ML estimates for materials that may not exist.

With ML-r2SCAN meta-GGA, we obtain for Mg4Co5Ag5Hg6S20 (P2_1/c, #14) an ion-clamped dielectric constant of 9.

Calculations on a-ZrO2-SiO2-SrO (26 mol% SiO2 and 25 mol% SrO, balance ZrO2) with ML-r2SCAN meta-GGA (remark: a learned potential made the glass) yield a dielectric constant κ (static) of 14.

With ML-r2SCAN+rVV10, we obtain for tetragonal BaS3(100)/cubic FeCo(110) (remark: this method failed a lab check) a work per unit area to separate the interface into two free surfaces of 2.5 J m⁻².

Calculations on Ti5NbCu2Ni5Au (R-3m) with ML-r2SCAN meta-GGA yield a formation energy from the elements of -0.3 eV per atom.